Crystal & Functional & Valence band offset ΔE$_{v}$ (positive if lower in FeGa$_{3}$) [eV] \\
\hline
F-43m CuI(110) on P42/mnm FeGa3(101) & ML-r2SCAN+rVV10 with HSE06 band edges & -0.35 \\